Approximate values from a learned model for materials that may not exist (not first-principles results):

We ran ML-r2SCAN+U on monoclinic Ti8GaTa7O28 [C2] and found that its bulk modulus B_0 is 154 GPa.
When tetragonal MnZr2CaB5 [P-4m2] is calculated with ML-r2SCAN+rVV10, the bulk modulus B_0 is 135 GPa.
When monoclinic Sn5Ga2La5 [C2/m] is calculated with ML-r2SCAN, the bulk modulus B_0 is 57 GPa.
When hexagonal SnSr14Sb [P-6m2] is calculated with ML-r2SCAN, the bulk modulus B_0 is 14.7 GPa.
We ran ML-r2SCAN on hexagonal Pt3Hf4S [P-6] and found that its bulk modulus B_0 is 166 GPa.
When BeZr2O5 [Cmcm] is calculated with ML-r2SCAN+U, the bulk modulus B_0 is 163 GPa.
When tetragonal GaMnCu2S4 [I-42m] is calculated with ML-r2SCAN, the bulk modulus B_0 is 80 GPa.
We ran ML-r2SCAN+rVV10 on monoclinic SnReGa2Xe [Cc] and found that its bulk modulus B_0 is 65 GPa.
We ran ML-PBEsol on triclinic Ru3MoBi7Ta21 [P1] and found that its bulk modulus B_0 is 155 GPa.
We ran ML-r2SCAN on Al6C5 [C2/m] and found that its bulk modulus B_0 is 163 GPa.
We ran ML-r2SCAN+rVV10 on MgBeH4 [P63mc] and found that its bulk modulus B_0 is 40.3 GPa.
We ran ML-r2SCAN on orthorhombic Na2B2S7 [Pmc21] and found that its bulk modulus B_0 is 22.5 GPa.
When rhombohedral MoVSc2B8 [R3m] is calculated with ML-r2SCAN, the bulk modulus B_0 is 242 GPa.
When orthorhombic CuZr2RbPo3TeS4 [P212121] is calculated with ML-r2SCAN+rVV10, the bulk modulus B_0 is 28.2 GPa.
We ran ML-r2SCAN+rVV10 on tetragonal OsNd2Si2 [P4bm] and found that its bulk modulus B_0 is 95 GPa.
When La5Ga2Mg2 [Cmce] is calculated with ML-r2SCAN, the bulk modulus B_0 is 36.0 GPa.
When Sc3Al3MoSe4S [Pnma] is calculated with ML-r2SCAN, the bulk modulus B_0 is 86 GPa.
When tetragonal Ni2PtSc3 [P4/mmm] is calculated with ML-r2SCAN, the bulk modulus B_0 is 129 GPa.
When Sc3MnZn2 [P4/mmm] is calculated with ML-r2SCAN, the bulk modulus B_0 is 72 GPa.
When orthorhombic copper(I) arsenide [Pmmn] is calculated with ML-r2SCAN, the bulk modulus B_0 is 124 GPa.
We ran ML-r2SCAN on cubic Co16Mn15Ti [Fm-3m] and found that its bulk modulus B_0 is 187 GPa.
When rhombohedral PrLa3P3 [R3m] is calculated with ML-r2SCAN+D4, the bulk modulus B_0 is 60 GPa.
When tetragonal Zn5CuTi4 [P4/mmm] is calculated with ML-r2SCAN, the bulk modulus B_0 is 120 GPa.
When orthorhombic Ti6ThN2 [P21212] is calculated with ML-r2SCAN, the bulk modulus B_0 is 143 GPa.
We ran ML-r2SCAN on tetragonal Hf2Pr2YbS2I3O14 [I4/mmm] and found that its bulk modulus B_0 is 81 GPa.
We ran ML-r2SCAN on rhombohedral Rh6Na11KF36 [R3] and found that its bulk modulus B_0 is 33.4 GPa.
We ran ML-r2SCAN+U on triclinic W3In6TaTh2O12 [P-1] and found that its bulk modulus B_0 is 78 GPa.
When orthorhombic Zn2Ga3Ba3 [Cmcm] is calculated with ML-r2SCAN, the bulk modulus B_0 is 30.2 GPa.
When trigonal InBa3Sb2O9 [P-3m1] is calculated with ML-r2SCAN, the bulk modulus B_0 is 144 GPa.
When monoclinic Pd4Zn4La3CaLi12 [C2/m] is calculated with ML-r2SCAN, the bulk modulus B_0 is 35.8 GPa.
When monoclinic Rh6La33Ca [P2] is calculated with ML-r2SCAN, the bulk modulus B_0 is 27.5 GPa.
When orthorhombic RuMg3La [Pnma] is calculated with ML-r2SCAN, the bulk modulus B_0 is 53 GPa.